## GeSn (6.25% Sn)/SiGe (53.125% Ge), coherently strained to (001)-oriented Si0.375Ge0.625
ML-HSE06 with spin–orbit coupling results
remark: this method failed a lab check
conduction band discontinuity ΔEc (positive if higher in Si0.46875Ge0.53125): -0.2 eV

## aluminum nitride/In0.0625Al0.0625Ga0.875N, coherently strained to (10−10)-oriented In0.1875Al0.8125N
ML-HSE06 with spin–orbit coupling results
remark: this method failed a lab check
conduction band discontinuity ΔEc (positive if higher in In0.0625Al0.0625Ga0.875N): -1.3 eV

## In0.875Ga0.125As/In0.25Al0.1875Ga0.5625As0.25Sb0.75 on In0.375Al0.625As(001)
ML-HSE06 with spin–orbit coupling results
remark: this method failed a lab check
conduction band discontinuity ΔEc (positive if higher in In0.25Al0.1875Ga0.5625As0.25Sb0.75): 0.9 eV

## InGaP (50% In)/ZnSSe (25% Se), coherently strained to (001)-oriented GaAs
ML-HSE06 with spin–orbit coupling results
remark: this method failed a lab check
conduction band discontinuity ΔEc (positive if higher in ZnS0.75Se0.25): 0.1 eV

## In0.5Ga0.5P/In0.25Ga0.75As on InP(001)
ML-HSE06 with spin–orbit coupling results
remark: this method failed a lab check
conduction band discontinuity ΔEc (positive if higher in In0.25Ga0.75As): -0.4 eV

## SiGe (6.25% Ge)/SiGe (62.5% Ge), coherently strained to (001)-oriented Si
ML-HSE06 with spin–orbit coupling results
remark: this method failed a lab check
conduction band discontinuity ΔEc (positive if higher in Si0.375Ge0.625): 0.2 eV

## Al0.75Ga0.25As0.375Sb0.625/In0.25Al0.75P0.625Sb0.375 on GaAs(001)
ML-HSE06 with spin–orbit coupling results
remark: this method failed a lab check
conduction band discontinuity ΔEc (positive if higher in In0.25Al0.75P0.625Sb0.375): -0.1 eV

## GeSn (9.375% Sn)/Al0.5625Ga0.4375As0.0625P0.9375, coherently strained to (001)-oriented Ge
ML-HSE06 with spin–orbit coupling results
remark: this method failed a lab check
conduction band discontinuity ΔEc (positive if higher in Al0.5625Ga0.4375As0.0625P0.9375): -0.2 eV

## CdSSe (12.5% Se)/In0.5625Al0.3125Ga0.125P, coherently strained to (001)-oriented InP
ML-HSE06 with spin–orbit coupling results
remark: this method failed a lab check
conduction band discontinuity ΔEc (positive if higher in In0.5625Al0.3125Ga0.125P): 0.7 eV

## InAsP (56.25% P)/MgSTe (37.5% Te), coherently strained to (001)-oriented In0.75Al0.25As
ML-HSE06 with spin–orbit coupling results
remark: this method failed a lab check
conduction band discontinuity ΔEc (positive if higher in MgS0.625Te0.375): 1.2 eV

## In0.375Ga0.625As0.9375Sb0.0625/In0.125Al0.875As0.25Sb0.75, coherently strained to (001)-oriented In0.6875Ga0.3125As
ML-HSE06 with spin–orbit coupling results
remark: this method failed a lab check
conduction band discontinuity ΔEc (positive if higher in In0.125Al0.875As0.25Sb0.75): 1.0 eV

## AlGaN (75% Al)/In0.25Al0.625Ga0.125N, coherently strained to (0001)-oriented AlN
ML-HSE06 with spin–orbit coupling results
remark: this method failed a lab check
conduction band discontinuity ΔEc (positive if higher in In0.25Al0.625Ga0.125N): -1.1 eV

## In0.4375Al0.5Ga0.0625P/gallium phosphide, coherently strained to (001)-oriented GaAs
ML-HSE06 with spin–orbit coupling results
remark: this method failed a lab check
conduction band discontinuity ΔEc (positive if higher in GaP): -0.1 eV

## AlAs0.5625Sb0.4375/In0.1875Al0.8125Sb on InP(001)
ML-HSE06 with spin–orbit coupling results
remark: this method failed a lab check
conduction band discontinuity ΔEc (positive if higher in In0.1875Al0.8125Sb): 0.0 eV

## indium arsenide/In0.75Al0.1875Ga0.0625As, coherently strained to (001)-oriented InAs
ML-HSE06 with spin–orbit coupling results
remark: this method failed a lab check
conduction band discontinuity ΔEc (positive if higher in In0.75Al0.1875Ga0.0625As): 0.2 eV

## AlAsP (62.5% P)/In0.25Al0.75As0.9375P0.0625, coherently strained to (001)-oriented GaAs
ML-HSE06 with spin–orbit coupling results
remark: this method failed a lab check
conduction band discontinuity ΔEc (positive if higher in In0.25Al0.75As0.9375P0.0625): 0.4 eV

## Al0.625Ga0.375P0.3125Sb0.6875/InAlP (75% In), coherently strained to (001)-oriented InAs
ML-HSE06 with spin–orbit coupling results
remark: this method failed a lab check
conduction band discontinuity ΔEc (positive if higher in In0.75Al0.25P): -0.3 eV

## ZnCdSe (68.75% Zn)/InAlAs (68.75% In), coherently strained to (001)-oriented InP
ML-HSE06 with spin–orbit coupling results
remark: this method failed a lab check
conduction band discontinuity ΔEc (positive if higher in In0.6875Al0.3125As): -0.1 eV

## Zn0.0625Cd0.9375S0.0625Se0.9375/InAlAs (6.25% In), coherently strained to (001)-oriented GaAs0.25Sb0.75
ML-HSE06 with spin–orbit coupling results
remark: this method failed a lab check
conduction band discontinuity ΔEc (positive if higher in In0.0625Al0.9375As): 0.8 eV

## ZnSSe (56.25% Se)/In0.5Al0.25Ga0.25As, coherently strained to (001)-oriented GaAs
ML-HSE06 with spin–orbit coupling results
remark: this method failed a lab check
conduction band discontinuity ΔEc (positive if higher in In0.5Al0.25Ga0.25As): -0.3 eV

## InAlAs (50% In)/Al0.9375Ga0.0625As0.75Sb0.25, coherently strained to (001)-oriented InP
ML-HSE06 with spin–orbit coupling results
remark: this method failed a lab check
conduction band discontinuity ΔEc (positive if higher in Al0.9375Ga0.0625As0.75Sb0.25): 0.2 eV

## Al0.625Ga0.375As0.6875P0.3125/AlAsP (93.75% P), coherently strained to (110)-oriented Ge
ML-HSE06 with spin–orbit coupling results
remark: this method failed a lab check
conduction band discontinuity ΔEc (positive if higher in AlAs0.0625P0.9375): -0.4 eV

## aluminum arsenide/AlGaAs (56.25% Al), coherently strained to (001)-oriented Si
ML-HSE06 with spin–orbit coupling results
remark: this method failed a lab check
conduction band discontinuity ΔEc (positive if higher in Al0.5625Ga0.4375As): 0.3 eV

## Sn0.46875Ge0.53125/Ge on Si0.25Ge0.75(001)
ML-HSE06 with spin–orbit coupling results
remark: this method failed a lab check
conduction band discontinuity ΔEc (positive if higher in Ge): 0.2 eV